Output of a DFT surrogate for known or invented materials (not simulated directly)

[ML-DFT (r2SCAN)] LaIn2Sn8 in C2/m, no. 12: 700–1350 nm absorption cross section per volume of a sphere in water in the small-particle limit = 2.20 μm²/μm³
[ML-DFT (r2SCAN)] Ca4HfZrO8 in Pbam, no. 55: cohesive energy (E_coh) = 6.56 eV/atom
[ML-r2SCAN+rVV10 with HSE06 band edges] As2Te3(100)/InP(100) junction: electron barrier from InP into As2Te3 = -0.55 eV
[ML-r2SCAN+rVV10] Ag2Sb4S7 in P21/c: elastic stiffness constant C12 = 20 GPa
[ML-r2SCAN+rVV10 and r2SCAN] Sr2MgBi2 in Cmc21: maximum longitudinal piezoelectric stress coefficient = 0.67 C m⁻²
[ML-DFT (r2SCAN)] Cs2LiScF6 in P-1: cohesive energy (E_coh) = 4.80 eV/atom
[ML-r2SCAN+rVV10] Gd15Rh5S2O3 in Pm-3m, no. 221: magnetic moment = 0.009 μ_B/atom
[ML-DFT (r2SCAN)] FrNa3U4Mo2O20 in P-1, no. 2: estimated smallest same-k valence-to-conduction gap with SOC = 1.85 eV
[ML-r2SCAN+U shifted to the HSE06 gap] SrSnF4 in P1, no. 1: theoretical maximum power conversion efficiency of a 0.5 μm thick solar cell from direct absorption = 0.0 %
[ML-DFT (r2SCAN)] Rb6BaMn3W3N16 in Pc: ε2 at 5 eV excluding the intraband (Drude) term = 3.25
[ML-r2SCAN+U] Ca6SnO8 in Fm-3m, no. 225: mean acoustic wave velocity = 4.84 km s⁻¹
[ML-r2SCAN+rVV10] Eu3KO in Pm-3m, no. 221: E-modulus = 37.1 GPa